Estimated by a model fitted to DFT

estimated r2SCAN+rVV10 run on P4mm PbTiO3(100) on P42/mnm MgF2(101) finished: work of separation = 0.85 J/m²
estimated r2SCAN+rVV10 run on platinum(001) on top of bismite-type bismuth oxide (010) (remark: this method failed a lab check: a work of adhesion's change between two substrates) finished: work of separation = 1.18 J/m²
estimated r2SCAN+rVV10 run on Pm-3m AuZn(110) on P42/mnm MgF2(110) (remark: this method failed a lab check: work of separation) finished: work of separation = 0.46 J/m²
estimated r2SCAN+rVV10 run on tetragonal Bi2OS2(001) deposited on tetragonal InGaAs2(001) [zincblende (100)] finished: work of separation = 0.58 J/m²
estimated r2SCAN+rVV10 run on tetragonal TiGa3(112) deposited on cubic PrMg(110) finished: work of separation = 2.25 J/m²
estimated r2SCAN+rVV10 run on orthorhombic titanium monoboride (001) deposited on cubic barium stannate (100) (remark: this method failed a lab check: work of separation) finished: work of separation = 3.32 J/m²
estimated r2SCAN+rVV10 run on magnesium(0001) on top of wurtzite-type beryllium oxide (11−20) (remark: this method failed a lab check: a work of adhesion's change between two substrates) finished: work of separation = 0.29 J/m²
estimated r2SCAN+rVV10 run on tetragonal Mn2Au(103) deposited on tetragonal Ca4Sb2O(001) (remark: this method failed a lab check: work of separation) finished: work of separation = 1.03 J/m²